These calculated values have been blurred a little, so none is exact.

Question: For Zn0.875Cd0.0625Mg0.0625S/Al0.0625Ga0.9375P on Al0.0625Ga0.9375P(110), what is the valence band lineup (Zn0.875Cd0.0625Mg0.0625S measured from Al0.0625Ga0.9375P) in approximate HSE06 + spin-orbit coupling? Answer: -1.1 eV.
For S on N's site next to Y on Al's site in wurtzite AlN (P63mc) (remark: at or just beyond a band edge in HSE06), we find the approximate HSE06 charge-state transition level (0/1-) under the CBM to be about -0.17 eV.
[approximate r2SCAN] The charge-state transition level (1-/2-) referenced to the VBM for the As_Ge-Vac_Ge complex in Ge-I is about 0.42 eV.
Density functional theory with approximate r2SCAN puts the ΔE_m ([0 0 1] direction) for Al_i migration in tetragonal Hf1 O4 Si1 (I4_1/amd, zircon-type, q=+3) at about 0.59 eV.
We consider the Nb3Ga2/Ga2AsSb (110) metal-semiconductor junction (remark: this method failed its lab check), for which the approximate r2SCAN with HSE06 band edges p-type Schottky barrier height is about -0.30 eV.
[approximate HSE06 + spin-orbit coupling] The ΔΦ_Bn for the B-doped a-Co0.50Si0.50/Si contact (sample 3, dopant on Si site 1 in plane 4, with 4 Si neighbors) is about 0.9 eV.
The grain boundary segregation energy per defect that approximate r2SCAN (VASP, on a learned potential's structure, cutoff ev: 450, mesh ang: 32, semicore: True) assigns to a (10-13) grain boundary in Ru with C for its roomy atom is about 1.29 eV.
Method: approximate r2SCAN; property: work of adhesion W_ad for rigid separation; structure: a-ZrO2 with a crystalline RuTa metal gate, interfacial oxygen 7 nm⁻² (remark: a learned potential made the glass); value: about 3.39 J m⁻².
As for the Al0.5Ga0.5N–Al0.3125Ga0.6875N heterointerface on GaN(0001) (remark: this method failed a lab check: barrier for holes), the valence band lineup (Al0.5Ga0.5N measured from Al0.3125Ga0.6875N) with approximate HSE06 + spin-orbit coupling comes out at -0.10 eV.
Approximate r2SCAN (VASP, relaxed, k points: 4) puts the ΔΦ_Bn for Si-site B at the junction of amorphous Ti0.50Si0.50 with Si (sample no. 11, layer 2, site no. 1, local environment: 1 Ti, 4 Si) at 0.05 eV.
Note that the approximate HSE06 + spin-orbit coupling valence band lineup (Hg0.1875Mg0.8125Se0.1875Te0.8125 measured from CdTe) for the Hg0.1875Mg0.8125Se0.1875Te0.8125–CdTe heterointerface on CdTe(001) is about -0.31 eV.
The approximate r2SCAN+rVV10 with HSE06 band edges prediction for the p-type Schottky barrier height of P41212 Ti5Si4(001) on Pmn21 AgCd2GaS4(100) (remark: this method failed a lab check: a barrier's change between two metals on one substrate) is about 1.92 eV.
For reference, the approximate HSE06 charge-state transition level (1-/2-) referenced to the VBM for the Si_Al-Vac_O complex in α-Al2O3 (R-3c) (remark: Si_Al–v_O can rearrange into a lower defect) is 7.3 eV.
Approximate r2SCAN puts the E_m (3D, upper bound) for Ta_i migration in monoclinic O2 Zr1 (P2_1/c, monoclinic, q=+2, unpaired electrons: 1) at 2.77 eV.
